Approximate values: calculated results with some random noise added.

Approximate r2SCAN+rVV10 ideal work of separation (W_sep) for C49 zirconium disilicide (021)/monoclinic Nb6C5(021): about 2.82 J/m^2.
Density functional theory with approximate r2SCAN with HSE06 band edges puts the φBn for the interface between yttrium arsenide and β-Ga2O3(-201) (remark: this method failed its lab check) at about -0.4 eV.
Modelling antimony interstitial migration in hexagonal La2O3 (-1 charge state) with approximate r2SCAN meta-GGA, one finds that the (0 0 1) in-plane migration barrier is 0.23 eV.
The approximate r2SCAN+rVV10 prediction for the ideal work of separation (W_sep) of hexagonal molybdenum monocarbide (10-10)/cubic ZrRh3(100) is 5.82 J/m^2.
The approximate r2SCAN meta-GGA result for the metastable (-/2-) double acceptor level above the valence band of Al on Ti's site next to Mg on Ti's site in tetragonal SrTiO3 (I4/mcm) (remark: sensitive to the host's soft mode; the perfect host can distort, which the reference lacks) is 0.3 eV.
Within the approximate HSE06 hybrid DFT approximation, the interfacial segregation energy relative to bulk InP for interstitial Cu at the In0.5Ga0.5As/InP(001) interface (1.43×10¹⁴ per cm²) takes the value -0.04 eV.
